Surrogate-model predictions

## silicon, Te on the Si sublattice and one Co atom in an interstitial position on neighbouring sites
ML-estimated HSE06 results
binding energy (positive if they attract) (Te_Si(+2) + Co_i(+1) → Te_Si–Co_i(+3)): -0.83 eV

## zinc-blende GaAs (F-43m), Nb on Ga's site next to Si on Ga's site
surrogate HSE06 results
remark: shallow levels aren't counted
transition level for +3/+2 relative to the VBM: 0.11 eV

## monoclinic HfO2 (P21/c), S substituting for O with an interstitial Fe atom as its nearest neighbour
ML-predicted HSE06 results
energy released by the reaction S_O(0) + Fe_i(+3) → S_O–Fe_i(+3): 0.56 eV

## wurtzite GaN (P63mc), F on N's site next to interstitial Li
estimated HSE06 results
binding energy of the pair in charge state +1: 0.44 eV